Estimates for ideal, clean interfaces

ML-r²SCAN+rVV10 run on Pt(001) on Ga2O3(11−20) (corundum structure) (remark: this method failed a lab check: a work of adhesion's change between two substrates) finished: ideal work of separation = 1.4 J m⁻²